Estimated by a model fitted to DFT

Crystal & System & Functional & Binding energy (positive if they attract) (Mg_Ga(-1) + Cu_i(+1) → Mg_Ga–Cu_i(0)) [eV] \\
\hline
3C-GaP & Mg_Ga-Cu_i complex & ML-HSE06 & 0.61 \\